ML-r²SCAN predicts that a-Ga23.9La18O48.8N9.3 (remark: a learned potential made the glass) has a predicted gap with tail states of 2.96 eV.

ML-r²SCAN+D3 gives a-GeAsSeS (atomic ratio Ge:As:Se:S = 34:14:39:13) (remark: a learned potential made the glass) a predicted gap without tail states of 1.56 eV.

ML-r²SCAN predicts that a-Al16.7Si15.6Sr5.7O62 (remark: a learned potential made the glass) has a predicted gap with tail states of 4.38 eV.

ML-HSE predicts that a-Al21.2Si14.5Y1.5O62.9 (remark: a learned potential made the glass) has a predicted gap with tail states of 5.60 eV.